Estimated by a model fitted to DFT

crystal & symmetry & system & method & remark & result \\
\hline
4H-SiC & - & Cr-for-Si substitution adjacent to a B-for-C substitution (Cr$_{\mathrm{Si}}$–B$_{\mathrm{C}}$) & estimated DFT-HSE06 & - & binding energy (positive if they attract) (B_C(0) + Cr_Si(+1) → B_C–Cr_Si(+1)) 1.32 eV \\
CuAu-I ordered InGaAs2 & P-4m2 & La on In's site next to interstitial Cl, an ordered alloy & estimated DFT-HSE06 & - & binding energy (positive if they attract) (La_In(0) + Cl_i(+1) → La_In–Cl_i(+1)) 0.36 eV \\
2H-WSe2 & P63/mmc & Ag on W's site next to Mg on W's site & surrogate DFT-HSE06 & - & binding energy (positive if they attract) (Ag_W(-1) + Mg_W(-1) → Ag_W–Mg_W(-2)) 0.83 eV \\
2H-MoS2 & P63/mmc & vacancy of S next to interstitial Li & ML-predicted DFT-HSE06 & - & binding energy (positive if they attract) (v_S(-1) + Li_i(+1) → v_S–Li_i(0)) 0.75 eV \\
cubic Sc$_{2}$O$_{3}$ & - & Te-for-O substitution adjacent to an As-for-Sc substitution (Te$_{\mathrm{O}}$–As$_{\mathrm{Sc}}$) & estimated DFT-HSE06 & shallow levels aren't counted & transition level above valence band (+6/+4) 0.52 eV \\
BN & No. 216 & Fe interstitial defect adjacent to an Y-for-B substitution (Fe$_{\mathrm{i}}$–Y$_{\mathrm{B}}$) & surrogate DFT-HSE06 & - & binding energy (positive if they attract) (Y_B(0) + Fe_i(+1) → Y_B–Fe_i(+1)) 0.54 eV \\
low quartz (SiO$_{2}$) & - & N-for-O substitution adjacent to a Li-for-Si substitution (N$_{\mathrm{O}}$–Li$_{\mathrm{Si}}$) & ML-estimated DFT-HSE06 & shallow levels aren't counted & transition level above valence band (-3/-4) 6.09 eV \\
AlAs & - & Cu interstitial defect adjacent to a F-for-As substitution (Cu$_{\mathrm{i}}$–F$_{\mathrm{As}}$) & estimated DFT-HSE06 & shallow levels aren't counted & transition level above valence band (+1/-1) 1.43 eV \\